Approximate values from a learned model for known or invented materials (not calculations):

[an ML model of the study of adsorption in HSE06+D4 (starting from r2SCAN's structures)] monoclinic ZnGe₂P₃(010) surface (space group Cc): ΔE_ads of O (HSE06-D4) = 0.28 eV
[ML-DFT-r2SCAN] Tl7Zn3AsCl12F6 (space group P-3m1): valence-band hole effective mass = 2.35 m0
[ML-r2SCAN with HSE06 band edges] trigonal GeSbAsO₆ (space group P3), substitutional vanadium impurity at the Sb site, in the growth environment that most promotes this defect (remark: further charges may be stable): formation energy with the Fermi level at midgap = 1.45 eV
[an ML model of a dielectric-dependent hybrid + spin-orbit coupling] BaGe₀.₅Sn₀.₅O₃/Sr₀.₅Ca₀.₅Hf₀.₂₅Sn₀.₇₅O₃ heterostructure (substrate: BaSnO₃(001)) (remark: this method failed a lab check): Ec(Sr₀.₅Ca₀.₅Hf₀.₂₅Sn₀.₇₅O₃) - Ec(BaSn₀.₅Ge₀.₅O₃) = 2.82 eV
[ML-r2SCAN, from the Fermi surface] orthorhombic CrNiPt (space group Imm2): mean intraband plasma frequency = 3.31 eV
[ML-DFT-r2SCAN] orthorhombic Hf₃ScMn₈Zn₆Cr (space group Cmcm): G = 62 GPa
[ML-DFT-r2SCAN] tetragonal CrPdPt₂ (space group P4/mmm): compression modulus = 213 GPa
[ML-r2SCAN with HSE06 band edges] tetragonal ordered CdTe₀.₅Se₀.₅ (space group I-42d), missing Cd atom (V_Cd), in the growth environment that most promotes this defect (remark: further charges may be stable): formation energy with the Fermi level at midgap = 1.60 eV
[ML-DFT-r2SCAN] PaCoC (space group P42/mmc), (112) surface: E_vac − EF = 3.15 eV
[ML-r2SCAN with HSE06 band edges] VN on c-BN(001) (remark: this method failed a lab check): n-type barrier height = 3.66 eV
[ML-DFT-r2SCAN] triclinic NaCaPSe₄ (space group P-1), calculated at 300 K: kL (no isotope scattering) = 0.59 W/m-K
[ML-r2SCAN+rVV10 and HSE06] monoclinic C₁₂H₁₄RhN₄O₅ (space group C2): static relative permittivity = 4.23